Machine-learning estimates for possibly hypothetical materials (not calculations).

crystal; space group; theory; result
YCuS2; R-3m; ML-r²SCAN+rVV10; electron effective mass m* 0.60 m_0
Ca2 N1 Sc1 Sn1; P4/mmm; ML-r2SCAN meta-GGA; free-carrier plasma frequency 0.89 eV